A fitted model's guesses for materials that may not exist.

ML-r²SCAN+rVV10 predicts that Imma Zn2SnO4(100) [spinel (110)] with a P6_3/mmc Ti(10-10) overlayer (remark: this method failed a lab check) has a work of separation of 4.81 J/m².

ML-r²SCAN with HSE06 band edges predicts that Ga on Zn's site in ZnTa2O6 in P42/mnm (in the growth that favours it most) (remark: further charges may be stable) has a formation energy with Fermi level in mid gap of -0.91 eV.

an ML model of a dielectric-dependent hybrid with spin–orbit coupling gives the β-Al0.25In0.5Ga1.25O3–β-AlxIn1−xGaO3 (x = 0.75) heterointerface on a (010) β-Al0.25Ga1.75O3 substrate (remark: this method failed a lab check) an electron barrier from the first layer into the second of 0.86 eV.

ML-r²SCAN+U+rVV10 gives PbMgF6 (010) in P-1 an ionization energy of 10.27 eV.

ML-DFT-r2SCAN gives Mn2CuZnSi2 in Pmn2_1 an estimated band gap of 0.00 eV.

ML-RPBE gives the (001) surface of ZrRu2Cu in P4/mmm an adsorption energy of H by RPBE of -0.59 eV.

ML-DFT-r2SCAN predicts that DyZr8Se6S3 in C2/m has a shear modulus of 50 GPa.

ML-HSE06 with spin–orbit coupling predicts that the ZnxCd1−xSe (x = 0.6875)–Zn0.8125Cd0.125Mg0.0625Se heterointerface on a (001) GaAs substrate (remark: this method failed a lab check) has a hole barrier from the first layer into the second of 0.10 eV.

an ML model of the study of adsorption in HSE06 (starting from r²SCAN's structures) predicts that the (10-13) surface of YPu2 in P6/mmm has an adsorption energy of N by HSE06 of -2.59 eV.

ML-DFT-r2SCAN predicts that Ir3Zn2Pt2 in R-3m has a bulk modulus of 252 GPa.

ML-DFT-r2SCAN predicts that V2W4Al3C3 (100) in C2/c has a surface energy of 2.25 J/m2.

ML-r²SCAN+rVV10 gives amorphous B0.69Si0.17Al0.14O1.585 (remark: a learned potential made the glass) a Young's modulus of 37.4 GPa.